Estimates, from a fitted model

For each compound: ML-estimated formation enthalpy [eV/atom]; ML-estimated volume per atom [Å³]; ML-estimated linear coefficient of thermal expansion [10⁻⁶/K]
MoSiO₄ = -2.5, 10.38, 5.5
Hg₃Ti₂Te₃S₄ = -0.68, 25.1, 16.0
KFeH₂CO₅ = -1.6, 11.28, 17.9
Cd₀.₇Cu₂.₃NO₀.₃₉₆ = -0.03, 13.04, 12.0
IrLi₄O₄ = -1.7, 9.50, 18.0
RbCr(SeO4)2 = -1.4, 15.07, 21.1
EuO₃In (Pnma) = -2.7, 13.20, 8.4
SiBe₁₃ = -0.03, 8.60, 10.1
Ag₄₁Ni₈ = 0.08, 16.04, 17.3
Gd2GeCl2 = -1.9, 27.1, 18.1
CaO₂ = -2.3, 12.15, 16.7
BaI₂H₄O₂ = -1.4, 18.78, 27.2
Be₁₂Zr = -0.20, 9.08, 8.8
GdSeI (Pnma) = -1.9, 34.1, 15.7
Fe2Ru = 0.05, 12.46, 10.0
Pb₂Cr₃Ba₃S₁₄ = -1.1, 25.1, 13.9
PbRh₃ = -0.09, 15.51, 11.6
RuRb₂I₃Br₂ = -1.0, 37.1, 35.1
Dy10.65IrCd2.35 (P63/mmc) = -0.32, 28.0, 11.1
Bi2(TeO4)3 = -1.2, 13.15, 7.9
ErAg₀.₈O₁.₂ = -2.4, 15.58, 13.0
Os₃BaO₁₄ = -1.2, 16.64, 25.3
Ir₆V = -0.22, 14.01, 6.9
Cu2TiGa = -0.29, 13.50, 14.5
GaI = -0.43, 32.8, 27.2
K₁₁O₃ = -0.75, 47.7, 46.8
RuYbO₃ = -2.3, 11.20, 8.8
K3LaF6 = -3.6, 19.34, 26.4
SnY = -0.9, 27.0, 12.6
Mn₃Sb₂ = -0.16, 19.58, 25.7
GdSb3O9 = -2.1, 12.53, 6.3
Mg2SeO3 = -2.2, 11.82, 13.3